Learned estimates of DFT results for possibly hypothetical materials (not calculations):

ML-r2SCAN+rVV10 run on cobalt gallium telluride CoGaTe3 (space group P-3m1, No. 164) finished: bulk modulus = 37 GPa